Estimated by a model fitted to DFT

ML-HSE06 hybrid DFT run on HfZrO4 (space group Pc), N on O's site next to Zn on Hf's site, an ordered alloy (remark: shallow levels aren't counted) finished: (+5/+3) thermodynamic transition level above the valence band edge = 0.91 eV
estimated HSE06 hybrid DFT run on β-Ga2O3 (space group C2/m), Cd on Ga's site next to interstitial Mn (remark: shallow levels aren't counted) finished: (0/-1) thermodynamic transition level above the valence band edge = 3.99 eV
ML-predicted HSE06 hybrid DFT run on bixbyite scandium(III) oxide, migration of the S_O–Va_O pair, charge state 0 finished: migration barrier = 3.25 eV
ML-HSE06 hybrid DFT run on α-quartz silicon dioxide (space group P3_221), vacant Si site neighboring C in an interstitial position (remark: shallow levels aren't counted) finished: (0/-1) thermodynamic transition level above the valence band edge = 4.51 eV
surrogate HSE06 hybrid DFT run on carbon (space group Fd-3m), substitutional As neighboring substitutional Au finished: binding energy Eb ((As_C-Au_C) (q = 0) from As_C (q = +1) + Au_C (q = -1), > 0 is attractive) = 2.85 eV
surrogate r2SCAN meta-GGA run on rutile titania, interstitial Ba diffusion, charge state +2 finished: migration barrier = 1.7 eV
ML-estimated HSE06 hybrid DFT run on α-aluminium oxide, Mg on the Al site neighboring Sn on the Al site finished: binding energy Eb ((Mg_Al-Sn_Al) (q = +1) from Mg_Al (q = 0) + Sn_Al (q = +1), > 0 is attractive) = 0.15 eV
estimated r2SCAN meta-GGA run on fcc iridium, migration of the Pd_Ir–Va_Ir pair finished: migration barrier = 2.48 eV
surrogate HSE06 hybrid DFT run on diamond cubic Si (space group Fd-3m), Ge on Si's site next to Pd on Si's site (remark: shallow levels aren't counted) finished: (0/-1) thermodynamic transition level below the conduction band edge = 0.2 eV
ML-estimated HSE06 hybrid DFT run on 4H-carborundum, S on the C site neighboring Cu in an interstitial position finished: binding energy Eb (EF at the CBM, > 0 is attractive) = 0.8 eV
estimated HSE06 hybrid DFT run on wurtzite aluminium nitride (space group P6_3mc), C on the Al site neighboring S on the N site finished: binding energy Eb (neutral defects, > 0 is attractive) = 3.6 eV
ML-HSE06 hybrid DFT run on ferroelectric orthorhombic hafnium dioxide, Al on the Hf site neighboring S on the O site (remark: shallow levels aren't counted) finished: (+3/+1) thermodynamic transition level below the conduction band edge = 4.05 eV
ML-predicted HSE06 hybrid DFT run on wurtzite GaN (space group P63mc), In on Ga's site next to interstitial Cr (remark: shallow levels aren't counted) finished: (+1/0) thermodynamic transition level above the valence band edge = 2.76 eV
ML-predicted HSE06 hybrid DFT run on C-type yttrium(III) oxide, Be on the Y site neighboring Ca on the Y site finished: binding energy Eb (neutral defects, > 0 is attractive) = 1.15 eV
surrogate HSE06 hybrid DFT run on tetragonal zirconium oxide, interstitial Re diffusion, charge state 0 finished: migration barrier = 1.87 eV
ML-predicted HSE06 hybrid DFT run on β-Si3N4 (space group P63/m), interstitial Na next to interstitial O finished: binding energy Eb (neutral defects, > 0 is attractive) = 4.04 eV
estimated HSE06 hybrid DFT run on magnesia (space group Fm-3m), N on the O site neighboring Zn on the Mg site finished: binding energy Eb ((N_O-Zn_Mg) (q = +3) from N_O (q = +1) + Zn_Mg (q = +2), > 0 is attractive) = 0.74 eV
ML-predicted HSE06 hybrid DFT run on c-indium sesquioxide, Ga on the In site neighboring Be in an interstitial position finished: binding energy Eb (Fermi level at the host's own trapped hole's level, > 0 is attractive) = 0.28 eV
ML-predicted HSE06 hybrid DFT run on zinc-blende GaAs (space group F-43m), In on Ga's site next to Sb on Ga's site finished: binding energy Eb (EF at the VBM, > 0 is attractive) = -0.02 eV
ML-HSE06 hybrid DFT run on cubic zinc telluride, Sr on the Zn site neighboring N in an interstitial position finished: binding energy Eb ((Sr_Zn-N_i) (q = 0) from Sr_Zn (q = 0) + N_i (q = 0), > 0 is attractive) = 0.26 eV
estimated HSE06 hybrid DFT run on diamond-cubic germanium, substitutional P neighboring Mn in an interstitial position (remark: shallow levels aren't counted) finished: (+2/+1) thermodynamic transition level above the valence band edge = 0.29 eV
surrogate HSE06 hybrid DFT run on rutile germanium oxide, N on the O site neighboring Co in an interstitial position finished: binding energy Eb (neutral defects, > 0 is attractive) = 2.4 eV
estimated r2SCAN meta-GGA run on ordered zinc-blende InGaAs2, interstitial Ni diffusion, charge state +2 finished: migration barrier = 0.65 eV